crystal & symmetry & case & method & result \\
\hline
Li$_{5}$NCl$_{2}$ & Immm & at 300 K & ML-r2SCAN & Λ$_{median}$ of heat-carrying phonons 9 nm \\
K2Rb2P5Au3 & P3221 & - & ML-r2SCAN+rVV10 shifted to the HSE06 gap & zero-frequency electronic birefringence Δn(0) 0.5 \\
Co3Ni2BeGe3 & P63/mcm & - & ML-r2SCAN & density of states at the Fermi energy 0.45 per eV per atom \\
Sn$_{2}$Li$_{2}$O$_{5}$ & Pbcn & at 300 K & ML-r2SCAN & phonon frequency below which 90% of the heat is carried 164 cm-1 \\
Mg9In3Ga4Ag8 & P4/mmm & - & ML-r2SCAN & Im ε$_{inter}$ at ħω = 0.75 eV 86 \\
lithium selenide & Pnma & - & ML-r2SCAN+rVV10 & Poisson coefficient 0.25 \\
Ca3Ti3Ir2Pd13 & Imm2 & - & ML-r2SCAN & average sound velocity 2.6 km s⁻¹ \\
Ta5ScRu4 & P4/mmm & - & ML-r2SCAN & Im ε$_{inter}$ at ħω = 0.75 eV 52 \\